At the ML-r2SCAN+rVV10 level, amorphous Si26Te69Se5 (remark: a learned potential made the glass) shows a volumetric mass density of 4.6 g cm⁻³.
According to ML-r2SCAN+U, CdBaF6 in R-3 has a m_e* of 13 m_0.
According to ML-r2SCAN, Ti3Mn2Ru in P4/mmm has a shear elastic modulus of 72 GPa.
At the ML-HSE06 + SOC level, a ZnCdSe (Zn content 56.25%)/InAlAs (In content 56.25%) heterostructure, coherently strained to (001)-oriented InP (remark: this method failed a lab check) shows a CBM of In0.5625Al0.4375As relative to Zn0.5625Cd0.4375Se of 0.2 eV.
According to ML-r2SCAN+rVV10, Te2Mo3WO16 in C2 has an E_form of -1.8 eV atom⁻¹.
At the ML-r2SCAN level, a stack with a mixed oxide of magnesium (75%) and tantalum (25%) between amorphous SiO2 and amorphous HfO2 (remark: a learned potential made the glass; this method failed a lab check; the HfO2 is largely crystalline) shows a V_t shift of -0.26 V.
According to an ML model of a dielectric-dependent hybrid + SOC, SrHfO3/LaScO3 on BiInO3(001) (remark: this method failed a lab check) has a CBM of LaScO3 relative to SrHfO3 of 0.1 eV.
At the ML-HSEsol level, Co4Ge3Sb6Te3 in R-3 (remark: without LO-TO splitting) shows a top zone-centre optical mode of 284 cm^-1.
At the ML-r2SCAN with HSE06 band edges level, substitutional samarium on the thorium site (Sm_Th) in ThGeSe3 in P21/m (in the growth that favours it most) (remark: further charges may be stable) shows a defect formation energy with E_F halfway between the VBM and CBM of 0.1 eV.
According to ML-HSE06, MgAl2SnN4 in I222 (remark: without LO-TO splitting) has a top zone-centre optical mode of 750 cm^-1.
At the ML-r2SCAN+rVV10 level, amorphous Zn41Si21Ga20In18 oxide (remark: a learned potential made the glass) shows a formation energy of -2.1 eV atom⁻¹.
At the ML-r2SCAN with HSE06's shift level, a-Ti0.76Ge0.24O2 (remark: a learned potential made the glass; this method failed a lab check) shows an estimated Tauc-plot optical bandgap of 4.2 eV.
According to ML-r2SCAN+rVV10, Rh2Al2Bi in P21/m has an estimated energy band gap of 0.0 eV.
At the ML-HSE06 level, Be13Si3B6C2 in I-43m shows an E_form of -0.1 eV atom⁻¹.
According to ML-r2SCAN, a-HfO2 with a crystalline Ti3Ir overlayer (remark: a learned potential made the glass; this method failed a lab check) has an eWF of 3.7 eV.
At the ML-r2SCAN+rVV10 level, TiRu (100) deposited on TaC (100), fit 2 (remark: this method failed a lab check) shows a separation work of 4.9 J m-2.